These calculated values have been blurred a little, so none is exact.

For a Ga–Cl defect pair (Ga_Zr–Cl_O) in m-zirconium dioxide (remark: the host may rearrange around Cl_O–Ga_Zr(+4)), approximate hybrid DFT (HSE06) gives the metastable transition level (4+/3+) below Ec as 4.40 eV.
The hole barrier from In0.625Al0.375As0.75Sb0.25 into Al0.4375Ga0.5625Sb obtained with approximate HSE06 + SOC for the In0.625Al0.375As0.75Sb0.25–Al0.4375Ga0.5625Sb heterointerface, strained to GaSb (001) is -0.33 eV.
Here the work of separation (WoS) for Pm-3m NdB6 (111) deposited on P213 PtAl (111) is given by approximate r²SCAN+rVV10 as 2.6 J m⁻².
According to approximate hybrid DFT (HSE06), the complex binding energy (isolated defects minus complex) for Fermi level at the conduction band minimum for C on N's site next to Si on B's site in h-BN (P63/mmc) (remark: C_N–Si_B(-2) may not be converged) equals about -0.2 eV.
Entry for B interstitial migration in germania (P3121, α-quartz, 3+ charge state) (remark: r2SCAN's barrier changed by +0.32 eV from the smaller supercell to the larger, so it may not be converged in the cell's size): approximate DFT (r2SCAN) migration barrier along [0 0 1] = 1.2 eV.
The predicted EF − Ev at the interface for the C2/m TaAs2 (20-1)/I-42d CdSiAs2 (110) contact (remark: this method failed a lab check: a barrier's change between two metals on one substrate), using approximate r²SCAN+rVV10 with HSE06 band edges, is about 0.8 eV.
What does approximate DFT (r2SCAN) give for the migration barrier within the (0 0 1) plane of Se migration by the vacancy mechanism in WS2 (P63/mmc, bulk 2H, on S's site, paired with a vacancy of S, charge 0) (remark: At the highest saddle the closed shell isn't the lowest electronic state; If the spin changes on the way, to 2 unpaired electrons, the barrier in r2SCAN could be as low as 3.18 eV; If the spin changes on the way, to 2 unpaired electrons, the barrier in HSE06 could be as low as 3.23 eV)? 3.50 eV.
System: Al on Zn's site next to Li on Zn's site in InGaZnO4 (P2/m, an ordered alloy); functional: approximate hybrid DFT (HSE06); complex binding energy (isolated defects minus complex) for neutral defects: 3.40 eV.
The approximate DFT (r2SCAN) prediction for the minimum segregation energy of Ru-doped Pd at 800 K is about -0.41 eV.
The approximate r²SCAN+rVV10 with HSE06 band edges result for the hole barrier from MoTeSe into ZrSeS of ZrSeS on MoTeSe (remark: this method failed a lab check: barrier for holes) is 0.32 eV.
When a H–C defect pair (H_i–C_B) in c-boron nitride is treated with approximate hybrid DFT (HSE06), the metastable double acceptor level (1-/2-) below Ec is 0.46 eV.
